Surrogate-model predictions for possibly hypothetical materials (not first-principles results).

According to ML-r2SCAN, CoZn3Mn2 in C2/m has a mean ε2 over 800–2500 nm (interband only, no Drude term) of 37.0.
According to ML-r²SCAN+rVV10, Bi3EuSr2Na3 in Amm2 has a mean ε2 over 800–2500 nm (interband only, no Drude term) of 2.0.
At the ML-r2SCAN level, Mg2Zn5P2Pd5 in R3 shows a mean ε2 over 800–2500 nm (interband only, no Drude term) of 32.0.
According to ML-r2SCAN, Ru6Sn5TcSc3Zr4 in R3m has a mean ε2 over 800–2500 nm (interband only, no Drude term) of 17.2.